Estimates, from a fitted model

# ML-estimated Debye temperature [kelvin]; ML-estimated Young modulus [GPa]; ML-estimated thermal conductivity λ [W/mK]
Ca$_{2}$Fe$_{3}$(BiS)$_{2}$ (space group I4/mmm) 220, 80, 1.72
Mn$_{2}$Mo$_{3}$O 390, 243, 10.3
RbEuTe$_{2}$ (space group P6$_{3}$/mmc) 140, 31.2, 1.25
Sc$_{3}$As$_{7}$ 340, 126, 9.9
NiGeS3 270, 61, 5.1
HfCu$_{4}$Ag 300, 170, 17.8
CdAg2SnTe4 160, 37.4, 1.03
Li0.3Ta0.94Nb0.06S2 (space group P63/mmc) 260, 101, 3.06
Sm$_{3}$As$_{4}$Ni$_{7}$ 310, 141, 10.1
Si8Pd5 360, 140, 29.5
LaCoAsS (space group P4/nmm) 320, 111, 5.1
Al$_{8}$W$_{3}$ 510, 264, 6.8
Mg$_{4}$Pt$_{7}$Si$_{6}$ 320, 179, 20.9
ErCu6Ge6 350, 143, 22.2
Y$_{3.75}$Dy$_{1.25}$Ir$_{2}$In$_{4}$ 240, 106, 12.3
As$_{5}$O$_{4}$ 210, 27.4, 2.63
VSb$_{3}$Si 240, 72, 3.59
La$_{2}$Si$_{3}$Sn 300, 101, 19.4
BaV2As2 290, 103, 2.86
TaSe1.5Te0.5 180, 64, 5.3
Ce$_{5}$Au$_{2}$Ag 140, 45.3, 1.75
GaNi2B2Se 370, 154, 19.1
Nd$_{0.96}$Pr$_{0.04}$Ni$_{5}$Ge 350, 158, 16.5
Mo$_{4}$Ga$_{20}$S 280, 130, 2.60
YAu$_{1.6}$C$_{0.4}$ 210, 104, 10.3
Fe$_{0.7}$Rh$_{0.3}$ 370, 175, 44.3
Eu$_{2}$FeCrSe$_{6}$ 210, 62, 1.02
Mg$_{2.85}$Cd$_{0.15}$Al$_{0.995}$In$_{0.995}$Te$_{0.01}$ 290, 56, 31.5
Rb2Lu 81, 5.8, 15.9
PrPdZn 200, 62, 12.4
Ba$_{4}$Nd$_{2}$Ru$_{3}$W$_{3}$O$_{22}$ 350, 139, 1.64
Na$_{3}$Zn$_{2}$PO$_{6}$ 410, 74, 1.93